Estimates, from a fitted model

For each compound: ML-estimated refractive index; ML-estimated polycrystalline Young's modulus [GPa]; ML-estimated Debye temperature [kelvins]; ML-estimated point of fusion [K]; ML-estimated average volume per atom [Å³ per atom]
Pb0.4Ba0.3Sr0.3MoO4 is 2.1, 73, 287, 1493, 15.1
Ge4H6BrN7 is 1.9, 66, 375, 871, 12.3
Co(NH3)2Br2 is 1.8, 28.2, 258, 567, 12.5
KHoSe2 is 2.3, 62, 237, 1743, 28
AgSbC2N2Br2F6 is 1.7, 12.4, 140, 407, 18.9
Li2ZnCoF7 is 1.5, 85, 440, 968, 10.7
CdSnAs1.95S0.05 is 3.6, 62, 227, 951, 28
K2CuH4Te2Br4 is 2.0, 17.4, 146, 484, 25
Mn4BiB3O10 is 2.0, 112, 425, 1429, 11.2
C2/m BiLa3O6 is 2.2, 113, 308, 1994, 17.2
SmAgO2 is 2.1, 81, 258, 1996, 17.6
ordered Zr0.6Ti0.4BaO3 is 2.2, 253, 511, 2524, 13.9
Ba0.73Zn0.27Se is 2.4, 57, 207, 1593, 31
ZnGaSiO4(OH) is 1.7, 135, 503, 1388, 10.5
Ba2AlSbO6 (Fm-3m, #225) is 2.0, 248, 521, 2036, 12.6
CuH4Cl2Se2 is 2.0, 20.6, 196, 413, 16.5